# Properties predicted by machine learning for known or invented materials

formula & space group & case & functional & remark & result \\
\hline
glassy Hf0.73Lu0.16Al0.11OxNy (N/(N+O) = 0.5) & - & - & ML-r2SCAN+rVV10 & a learned potential made the glass & formation energy -2.66 eV/atom \\
zirconium copper carbide (Zr9Cu2C6) & #10 & - & ML-DFT (r2SCAN) & - & shear modulus 86 GPa \\
Te3As3Pd2PtAu & #156 & - & ML-DFT (r2SCAN) & - & formation energy -0.26 eV/atom \\
R-3m Pt2Te3(0001) on Fm-3m Al(100) & - & - & ML-r2SCAN+rVV10 & this method failed a lab check & work of separation 0.72 J/m² \\
Ca2SiO4 & #139 & hydrogen interstitial, at the defect's most favorable μ limit & ML-r2SCAN with HSE06 band edges & further charges may be stable & formation energy with Fermi level in mid gap 2.14 eV \\
Y6Cu4Sn6Ge7 & P1 & - & ML-DFT (r2SCAN) & without LO-TO splitting & highest zone-center phonon 239 cm-1 \\
In & #139 & Co as a dilute alloying solute & ML-DFT (r2SCAN) & - & heat of solution from its element 1.48 eV \\
SrTa2O6 & Pm-3 & Ta and Sr on each other's sites, charge: 0 & ML-DFT (r2SCAN) & - & energy to exchange two nearby atoms 4.91 eV \\
Ni-Rh-Ir compound NiRh4Ir7 & #2 & - & ML-DFT (r2SCAN) & - & shear modulus 184 GPa \\
Mg3In7B7Sb16 & P-1 & Sb on B's site, in the growth that favours it most & ML-r2SCAN+rVV10 with HSE06 band edges & further charges may be stable & formation energy with Fermi level in mid gap 1.86 eV \\
copper cobalt selenide (CuCo2Se3) & #11 & neutral selenium vacancy, Se-rich conditions & ML-r2SCAN+rVV10 & - & formation energy 2.23 eV \\
samarium nickel aluminum sulfide (Sm3NiAlS7) & #173 & - & ML-DFT (r2SCAN) & - & static dielectric constant 15.4 \\
amorphous Si70Na12Ti10Al8 oxynitride with 20% N & - & - & ML-r2SCAN+rVV10 & a learned potential made the glass & Young's modulus 91 GPa \\
Al2SnB2 & P63cm & (21-30) surface & ML-DFT (r2SCAN) & - & surface energy 1.24 J/m2 \\
hexagonal MoS2(0001) grown on rhombohedral RbPrSe2(10-14), coincidence cell 3 & - & - & ML-r2SCAN+rVV10 with HSE06 band edges & 4f levels left out & valence offset (film less substrate) -0.50 eV \\
copper indium phosphide (Cu5InP) & #123 & - & ML-DFT (r2SCAN) & - & plasma frequency 6.32 eV \\